At the ML-r2SCAN+rVV10 and r2SCAN level, AlSiTe (R-3m) shows an electron effective mass including polaronic renormalisation of 0.58 mₑ.